# Estimates from a network trained on simulations for materials that may not exist

Formula  Space group  Functional  Result
NASICON-type CaTi4(PO4)6  -  ML-r2SCAN shifted to the HSE06 gap  maximum theoretical PV efficiency for a 0.5-micrometer-thick absorber (direct absorption only) 0.0 %
La2MoC2  P6/mmm  ML-DFT-r2SCAN  unscreened plasma energy (minimum over polarisation directions) 2.56 eV
BaCo2(PO4)2  P1  ML-DFT-HSE06  RI 1.69
Ca6MgAl  I4/mmm, no. 139  ML-DFT-r2SCAN  11 component of the elastic stiffness tensor in Voigt notation 40 GPa
Mn5Ni  Amm2, no. 38  ML-DFT-r2SCAN  max. atomic-sphere spin moment ms 3.64 μ_B
Ca3GdAl8  R3m  ML-DFT-r2SCAN  figure of merit ρλ along the optimal transport axis 15.7 ×10⁻¹⁶ Ω m²
YNi2Al2  P4/nmm  ML-DFT-r2SCAN  Weiss constant θ 73 K
TiRh3Ga2B2  P3m1  ML-DFT-r2SCAN  reflectance at 650 nm 49.0 %
Rb2HI  R-3m, no. 166  ML-r2SCAN+rVV10  valence-band density-of-states effective mass 15.4 m_e
MgHf2Cu2  P4/mbm, no. 127  ML-DFT-r2SCAN  maximum ρλ over the transport axes 24.7 ×10⁻¹⁶ Ω m²
SrAuZnSn2  I-4m2, no. 119  ML-DFT-r2SCAN  Re(ε) at 633 nm 4.8
CsCuCl3  P6_122, no. 178  ML-r2SCAN+rVV10 and HSE06  largest effective transverse piezoelectric coefficient of a clamped film 0.0225 C/m2
ZnSb8Al6  P-3, no. 147  ML-DFT-r2SCAN  imaginary part of the dielectric function at 633 nm 11.1
Pt2AuZn4  Cmmm, no. 65  ML-DFT-r2SCAN  estimated band gap with SOC 0.00 eV
EuHfZr2O7  I4/mmm, no. 139  ML-DFT-r2SCAN  formation energy per atom including spin-orbit coupling -3.63 eV/atom
Rb2AgBiF6  Fm-3m, no. 225  ML-r2SCAN+rVV10 shifted to the HSE06 gap  maximum theoretical PV efficiency for a 0.5-micrometer-thick absorber (direct absorption only) 0.0 %